Estimated by a model fitted to DFT

1. Cu(110) grown on CoAl(100): ML-predicted r²SCAN+rVV10 work of separation 4.5 J/m²